Rough figures, taken from calculations and perturbed at random

Formula	Space group	Case	Method	Remark	Result
monoclinic HfO2	-	1NN complex of the C_O substitutional defect with Ta occupying one Hf site	approximate HSE06	the host may rearrange around C_O–Ta_Hf(+5); C_O–Ta_Hf(+5) may not be converged	ε(+5/+4) referenced to the valence band edge 1.88 eV
alpha-Al2O3	R-3c	C_Al-Ti_Al pair	approximate HSE06	C_Al–Ti_Al(-1) has rearranged away from the named sites	binding energy (positive if they attract) (C_Al(-1) + Ti_Al(0) → C_Al–Ti_Al(-1)) 0.81 eV
wurtzite AlN	-	Be on Al's site next to C on N's site	approximate HSE06	Be_Al–C_N(+4) may not be converged; C_N(+4) may not be converged	fixed-charge binding energy for Be_Al(0) + C_N(+4) → Be_Al–C_N(+4) 3.66 eV
diamond cubic Si	-	nearest-neighbor pair of a C interstitial and Sb substituting for Si	approximate HSE06	-	binding energy (positive if they attract) (Fermi level at the conduction band's bottom) 0.26 eV
beta-Ga2O3	-	one Be atom in place of a host Ga atom next to In substituting for Ga	approximate HSE06	-	binding energy associated with Be_Ga(+1) + In_Ga(0) → Be_Ga–In_Ga(+1) -0.23 eV
zinc-blende SiGe	F-43m	one H atom in an interstitial position with the Ga-on-Si substitution as its nearest neighbour, an ordered alloy	approximate HSE06	-	ε(0/-2) above the valence band maximum 1.19 eV
Si2N2O	Cmc21	complex of an Al_Si substitution and a B_Si substitution	approximate HSE06	-	binding energy (positive if they attract) (Al_Si(-1) + B_Si(0) → Al_Si–B_Si(-1)) 0.69 eV
ZrO2	P42/nmc	-5 state of La_Zr + V_Zr complex, tetragonal	approximate r2SCAN	r2SCAN's barrier changed by -3.96 eV from the smaller supercell to the larger, so it may not be converged in the cell's size; With this defect the whole of the smaller supercell can distort from the tetragonal structure, and fall in r2SCAN by 1.0 eV; The lowest form's or the saddle's largest moves, in the smaller cell and then in HSE06, add up to over 0.8 Å, so HSE06's value is less sure	energy barrier for diffusion (excluding formation) (in all three dimensions) 2.86 eV